Learned estimates of DFT results for real and hypothetical materials (not first-principles results).

P4/nmm Ba2OTe(001) on Fm-3m MgO(100) by ML-r2SCAN+rVV10 with HSE06 band edges => valence offset (film less substrate) 1.79 eV
tetragonal Sc<sub>2</sub>P<sub>3</sub>N<sub>7</sub> [P-42<sub>1</sub>m, No. 113] by ML-DFT-HSE06 => electronic permittivity 5.13